Formula; Space group; Case; Theory; Remark; Result
tetragonal FePd4Au3(100) surface; No. 123; -; ML-r²SCAN; -; surface energy σ 1.53 J m-2
amorphous Ge21Si33Te22Se24; -; -; ML-HSE06; a learned potential made the glass; estimated band gap excluding tail states 1.75 eV
Mg3Be/a-Al2O3 gate stack; -; -; ML-r²SCAN; "a learned potential made the glass; this method failed a lab check"; metal gate effective work function 3.42 eV
LaCuAu; P-6m2; -; ML-r²SCAN; -; estimated E_gap 0.00 eV
rhombohedral W3Ta2C5; No. 166; -; ML-r²SCAN; -; bulk resistivity at room temperature 35.6 μΩ cm
TiAlN2(001) [rock salt (100)]/InSb(111)A; -; -; ML-r2SCAN+rVV10 with HSE06 band edges; this method failed a lab check; n-SBH -0.12 eV
RbHoW2O8; C2/c; (22-1) surface, from the bulk band edges; ML-r²SCAN; 4f levels left out; IP 7.48 eV
tetragonal Nb2AuSn; No. 139; -; ML-r²SCAN; -; shear modulus 59 GPa
CaTi2O4(001)/BaSnF6(01-12); -; -; ML-r2SCAN+rVV10 with HSE06 band edges; this method failed a lab check; n-SBH 0.67 eV
orthorhombic Ba3As4; No. 43; Te at the As position; ML-HSE06; further charges may be stable; charge-state transition level (0/−1) referenced to the VBM 0.74 eV
monoclinic Mg6Sc3Ga3Tc2Mo2; No. 5; -; ML-r²SCAN; -; formation enthalpy -0.19 eV atom⁻¹
amorphous SiO2/HfO2 with an oxide layer of 50% P and 50% Mg; -; -; ML-r²SCAN; "a learned potential made the glass; this method failed a lab check; the HfO2 is largely crystalline"; threshold voltage shift -0.331 V